Machine-learning estimates, not calculations

I substituting for O directly beside one In atom in place of a host Hf atom in monoclinic HfO2 was studied in ML-HSE06 (remark: shallow levels aren't counted), where its +2/0 level, VBM-referenced equals 1.35 eV.